Surrogate-model predictions

At the ML-r²SCAN+rVV10 level, Nb3Si2(110) (P4/mbm) with a SrPd5(11-21) (P6/mmm) overlayer shows an ideal work of separation (W_sep) of 4.04 J/m^2. At the ML-r²SCAN+rVV10 level, Cr(110) on top of PtSi(111) (remark: this method has passed no lab check, and failed one on pairs that react) shows a separation work of 3.43 J/m^2. At the ML-r²SCAN+rVV10 level, Ru(0001) on Sr-ended SrZrO3(010) (orthorhombic perovskite structure) (remark: this method failed a lab check: a work of adhesion's change between two substrates) shows a separation work of 1.11 J/m^2. At the ML-r²SCAN+rVV10 level, InGaSb2(001) (P-4m2) [zincblende (100)] with a Ti4O5(100) (I4/m) overlayer (remark: this method failed a lab check: work of separation) shows an ideal work of separation (W_sep) of 1.61 J/m^2. According to ML-r²SCAN+rVV10, CaBr2(110) (Pnnm) with a Cr2AlC(0001) (P6_3/mmc) overlayer (remark: this method failed a lab check: work of separation) has an ideal work of separation (W_sep) of 0.63 J/m^2. At the ML-r²SCAN+rVV10 level, Na2Se(111) (Fm-3m) with a PtSb(10-10) (P6_3/mmc) overlayer (remark: this method failed a lab check: work of separation) shows an ideal work of separation (W_sep) of 0.43 J/m^2. At the ML-r²SCAN+rVV10 level, LaScO3(001) (Pnma) with a CuInSe2(110) (I-42d) overlayer shows an ideal work of separation (W_sep) of 1.15 J/m^2. At the ML-r²SCAN+rVV10 level, MgSiAs2(101) (I-42d) with a SrTl(110) (Pm-3m) overlayer (remark: this method failed a lab check: work of separation) shows an ideal work of separation (W_sep) of 1.4 J/m^2. At the ML-r²SCAN+rVV10 level, TaS2(0001) (P6_3/mmc) with a Co2MnGe(100) (Fm-3m) overlayer shows an ideal work of separation (W_sep) of 2.24 J/m^2. At the ML-r²SCAN+rVV10 level, P213 RhSi(110) on Fm-3m CaO(100) (remark: this method failed a lab check: work of separation) shows an ideal work of separation (W_sep) of 1.2 J/m^2. At the ML-r²SCAN+rVV10 level, HfO2(001) (P4_2/nmc) with a CoB(210) (Pnma) overlayer (remark: this method failed a lab check: work of separation) shows an ideal work of separation (W_sep) of 1.11 J/m^2. At the ML-r²SCAN+rVV10 level, LaRu2(111) (Fd-3m) with a Ni2Si(001) (Pnma) overlayer shows an ideal work of separation (W_sep) of 3.21 J/m^2. At the ML-r²SCAN+rVV10 level, Bi2OS2(001) (P4/nmm) with a SrRuO3(010) (Pnma) overlayer (remark: this method failed a lab check: work of separation) shows an ideal work of separation (W_sep) of 1.78 J/m^2. According to ML-r²SCAN+rVV10, Rh(111) on top of Ca-terminated CaZrO3(010) (remark: this method failed a lab check: a work of adhesion's change between two substrates) has a separation work of 1.36 J/m^2. At the ML-r²SCAN+rVV10 level, PrMg(110) (Pm-3m) with a LiGa(110) (Fd-3m) overlayer shows an ideal work of separation (W_sep) of 1.61 J/m^2. At the ML-r²SCAN+rVV10 level, CaCd2Sb2(0001) (P-3m1) with a TiTc(100) (Pm-3m) overlayer (remark: this method failed a lab check: work of separation) shows an ideal work of separation (W_sep) of 2.13 J/m^2. At the ML-r²SCAN+rVV10 level, Pm-3m VTc(100) on P21/c HfO2(11-1) (remark: this method failed a lab check: work of separation) shows an ideal work of separation (W_sep) of 2.77 J/m^2. According to ML-r²SCAN+rVV10, YOF(0001) (R-3m) with an Ir(110) (Fm-3m) overlayer (remark: this method failed a lab check: work of separation) has an ideal work of separation (W_sep) of 0.57 J/m^2. At the ML-r²SCAN+rVV10 level, ZnF2(110) (P4_2/mnm) with an Ag(111) (Fm-3m) overlayer (remark: this method failed a lab check: work of separation) shows an ideal work of separation (W_sep) of 0.59 J/m^2. At the ML-r²SCAN+rVV10 level, AgMg(110) on top of polar orthorhombic hafnia-structured ZrO2(100) (remark: this method failed a lab check: a work of adhesion's change between two substrates) shows a separation work of 1.03 J/m^2. At the ML-r²SCAN+rVV10 level, Cu3Au(110) (Pm-3m) with a ZrB12(100) (Fm-3m) overlayer shows an ideal work of separation (W_sep) of 3.65 J/m^2. According to ML-r²SCAN+rVV10, CuCl(111)A (F-43m) with a TiAl(101) (P4/mmm) overlayer (remark: this method failed a lab check: work of separation) has an ideal work of separation (W_sep) of 1.11 J/m^2. According to ML-r²SCAN+rVV10, P42/nmc HfO2(101) on I-42d CaGeN2(110) has an ideal work of separation (W_sep) of 1.38 J/m^2. According to ML-r²SCAN+rVV10, SbI3(0001) (R-3) with a MgI2(0001) (P-3m1) overlayer has an ideal work of separation (W_sep) of 0.2 J/m^2. According to ML-r²SCAN+rVV10, KLaTe2(01-12) (R-3m) with an OsAl2(101) (I4/mmm) overlayer has an ideal work of separation (W_sep) of 1 J/m^2. At the ML-r²SCAN+rVV10 level, Pnma ZrGe(001) on Pm-3m Cu3Au(110) shows an ideal work of separation (W_sep) of 2.56 J/m^2. According to ML-r²SCAN+rVV10, Mo(100) (Im-3m) with an YbIn(100) (Pm-3m) overlayer has an ideal work of separation (W_sep) of 3.42 J/m^2. According to ML-r²SCAN+rVV10, CaI2(0001) (P-3m1) with a Mo2N(101) (I4_1/amd) overlayer (remark: this method failed a lab check: work of separation) has an ideal work of separation (W_sep) of 0.42 J/m^2. According to ML-r²SCAN+rVV10, HoMg(100) (Pm-3m) with an YRh2(100) (Fd-3m) overlayer has an ideal work of separation (W_sep) of 3.6 J/m^2. According to ML-r²SCAN+rVV10, Im-3m Fe(110) on R-3m RbTbS2(10-14) (remark: this method failed a lab check: work of separation) has an ideal work of separation (W_sep) of 1.57 J/m^2. At the ML-r²SCAN+rVV10 level, HfSe3(10-1) (P2_1/m) with a Bi2Ir2O7(110) (Fd-3m) overlayer (remark: this method failed a lab check: work of separation) shows an ideal work of separation (W_sep) of 1.16 J/m^2. At the ML-r²SCAN+rVV10 level, Pr2O3(110) (Ia-3) with a Pd3B(001) (Pnma) overlayer (remark: this method failed a lab check: work of separation) shows an ideal work of separation (W_sep) of 1.61 J/m^2.